Output of a DFT surrogate for possibly hypothetical materials (not simulated directly).

With ML-r2SCAN meta-GGA, we obtain for Ni75Ta15Fe10 glass (remark: a learned potential made the glass) a density ρ of 10.83 g/cc.
Calculations on the (2 1 0) surface of TlMgO3 (space group Pm-3m) with ML-r2SCAN+rVV10 yield an electron work function of 5.94 eV.
Calculations on Ga37In6Te57 glass with ML-r2SCAN with HSE06's shift (remark: a learned potential made the glass; this method failed a lab check) yield an estimated Tauc gap energy E_T of 0.98 eV.
Calculations on BaSeF4 (space group P4/nmm) with ML-r2SCAN+rVV10 yield a m_h* of 7.1 mₑ.
Calculations on the (201) surface of Lu2Cu2Sn (space group P4/mbm) with an ML model of the study of adsorption in HSE06+D4 (starting from r2SCAN's structures) yield a hydrogen adsorption energy E_ads at the HSE06-D4 level of -0.94 eV.
With ML-HSE06 hybrid DFT, we obtain for SrZn(SO4)2 (space group Pmmn) an estimated bandgap energy of 7.02 eV.
With ML-r2SCAN meta-GGA, we obtain for Na solute in Ir at 650 K a grain-boundary segregation free energy ΔG_seg of -0.92 eV.
Calculations on Mg9B2Te3H4C8 (space group P-1) with ML-r2SCAN+rVV10 yield a ΔE_f of -0.33 eV per atom.
Calculations on Ta5WTc2 (space group I4/mcm) with ML-r2SCAN meta-GGA yield an estimated bandgap energy of 0.00 eV.
With ML-r2SCAN with hybrid band edges, we obtain for a film of a-In0.7Mg0.3O1.35 on InGaP2 (remark: a learned potential made the glass; this method failed a lab check) a ΔE_c (barrier for electrons) of -0.95 eV.
Calculations on CuMgPtO4 (space group Imma) with ML-r2SCAN meta-GGA yield an α_V/3 at room temperature of 5.7 ×10⁻⁶ K⁻¹.
Calculations on B4Ga4(TeO6)3(AsO4)2 (space group R-3) with ML-r2SCAN+rVV10 yield a modulus of rigidity of 55 GPa.
With ML-r2SCAN+rVV10 with HSE06 band edges, we obtain for the Ni3Ge(111)/MgTe2O5(110) interface, fit 2 (remark: this method failed a lab check) a Φ_Bn of 1.90 eV.
With ML-r2SCAN meta-GGA, we obtain for the (0001) surface of K3P (space group P63/mmc) (from the bulk band edges) an ionization energy of 2.01 eV.
With ML-r2SCAN with HSE06 band edges, we obtain for the 6H-SiC(000-1)/MoN interface (remark: this method failed a lab check) a Φ_Bn of 1.35 eV.
With ML-r2SCAN meta-GGA, we obtain for Li3AlCu4F13 (space group Cm) a modulus of rigidity of 24.9 GPa.